Estimates, from a fitted model

For each compound: ML-estimated thermal conductivity [W/(m K)]; ML-estimated shear modulus [GPa]
Ca3AlP3 | 2.5 35.2
monoclinic Sm1.6Pr0.4O3 (C2/m, No. 12) | 1.9 59
MnI | 1.7 11.1
Bi2Te2.8Se0.2 | 1.1 18.8
LiTmSeBr2O3 | 1.3 15.1
YbAlSb | 8 32.8
orthorhombic Mg0.95Zn0.05SiN2Yb0.02O0.03 (Pna21, No. 33) | 16 107
BaSbPd | 14 22.4
AgBiCl2O | 0.47 16.3
HfS6Ti2 | 4.2 27.3
FeBi | 7.4 32.8
NiAs3 | 16 54
orthorhombic La3IO4 (Cmcm, No. 63) | 3.5 31.8
Zn0.82Sr0.18F2 | 1.8 27.8
Gd2Se0.01Te0.99O2 | 3.5 42.1
Rb2BaV2ZnO8 | 1.5 26.0
CrGeS3 | 3.6 25.1
Cs2SnS3 | 0.76 6.7
KGdS4 | 1.6 22.0
YCdSe3 | 1.4 19.9
RbAg2I3 | 0.16 5.1
Cd4LaY3O10 | 1.8 48.4
ZnNiSb | 61 39.3
cubic LiCd0.58Mg1.42O4 (Fd-3m, No. 227) | 3.0 53